Surrogate-model predictions

{"formula": "wurtzite AlN", "case": "complex of the Si_Al substitutional defect and the Cl_N substitutional defect at nearest-neighbour separation", "xc": "ML-predicted HSE06", "remark": "shallow levels aren't counted", "position of the 0/-1 level above the VBM [eV]": 5.44}
{"formula": "rhombohedral perovskite LaAlO3", "case": "one Cl atom in an interstitial position and the C interstitial side by side", "xc": "ML-estimated HSE06", "remark": "shallow levels aren't counted", "energy of the +1/0 transition above the valence band top [eV]": 3}
{"formula": "monoclinic ZrO2", "case": "vacant O site with Mo substituting for Zr as its nearest neighbour", "xc": "ML-estimated HSE06", "remark": "shallow levels aren't counted", "-1/-2 charge-state transition energy above the VBM [eV]": 4.78}
{"formula": "monoclinic HfO2", "sg": "P21/c", "case": "vacancy of Hf next to interstitial vanadium (V, which isn't a vacancy)", "xc": "ML-HSE06", "remark": "shallow levels aren't counted", "(+2/+1) defect level above the top of the valence band [eV]": 0.92}